{"compound": "Sc₅C₂O₃", "space_group": "C2/m", "method": "ML-r²SCAN", "shear modulus [GPa]": 139}
{"compound": "amorphous SiO₂/HfO₂ stack with an oxide layer whose cations are 75% neodymium and 25% titanium", "method": "ML-r²SCAN", "remark": "a learned potential made the glass; this method failed a lab check; the HfO2 is largely crystalline", "threshold shift [V]": -0.43}
{"compound": "1L-InSe/NbC(100)", "method": "ML-r2SCAN+rVV10", "unrelaxed work of separation [J/m²]": 0.5}
{"compound": "amorphous Hf34Ta28Al26Zr12 oxide", "method": "ML-r2SCAN+rVV10", "remark": "a learned potential made the glass", "formation energy [eV/atom]": -3.4}